hexagonal W4Cu3 (P6/mmm, No. 191)
functional: ML-DFT (r2SCAN)
Debye temperature TD: 374 K

tetragonal GeVSiO6 (P4_2nm, No. 102)
functional: ML-r²SCAN+U
estimated smallest direct band-gap energy Eg,dir: 1.9 eV

orthorhombic Ga2Fe2Cr2O9 (Pbam, No. 55), O vacancy (V_{O}), under the most favorable growth conditions for the defect
functional: ML-r²SCAN with HSE06 band edges
remark: further charges may be stable
charge-state 0 formation energy (EF at the VB maximum): 1.8 eV

tetragonal ZnGa2GeN4 (I-42m, No. 121), Si-for-N substitution (Si_{N})
functional: ML-DD-RSH-CAM
remark: further charges may be stable
(0/-) acceptor level below the conduction band: 1.0 eV

Al3WGa8 (Immm)
functional: ML-DFT (r2SCAN)
Debye temperature TD: 318 K

rhombohedral KAg4As2 (R-3m, No. 166)
functional: ML-DFT (r2SCAN)
elastic tensor component C12: 48 GPa

orthorhombic ZnRhPd2 (Pmmn, No. 59)
functional: ML-DFT (r2SCAN)
plasma frequency along the direction where it is lowest: 3.2 eV

orthorhombic MnCo3Te4 (Pmn2_1, No. 31)
functional: ML-r²SCAN+rVV10 and r²SCAN
magnitude of dh: 1.3 pC/N

rhombohedral Cs3Y3SnS8 (R-3m, No. 166)
functional: ML-r²SCAN+rVV10
crystallographic density Dx: 3.9 g/cm3

orthorhombic Ba2SbAs2PtO12 (Imm2, No. 44)
functional: ML-DFT (r2SCAN)
reflectance at the dip: 8 %

monoclinic NaLu(CO3)2 (C2/c, No. 15)
functional: ML-DFT (r2SCAN)
r²SCAN energy gap without spin-orbit interaction: 5.3 eV

orthorhombic K2Ag2ZrTe4 (C222, No. 21)
functional: ML-r²SCAN+rVV10
electron effective mass along [001]: 0.6 m0

tetragonal Ti3Ir4Al (I4/mmm, No. 139)
functional: ML-DFT (r2SCAN)
optical absorption per unit volume of a small spherical particle in water between 700 and 1350 nm: 4.1 μm²/μm³

rhombohedral FeGa(BO3)2 (R-3, No. 148), temp. 300 K
functional: ML-DFT (r2SCAN)
Λ_median of heat-carrying phonons: 44 nm

tetragonal Ca20Sc6Ti4Ag5Sn5 (P4mm, No. 99)
functional: ML-DFT (r2SCAN)
vt: 2.6 km s⁻¹

monoclinic Er3Fe7AgPd57 (Pc, No. 7)
functional: ML-DFT (r2SCAN)
root-mean-square Fermi velocity: 3.0 ×10⁵ m/s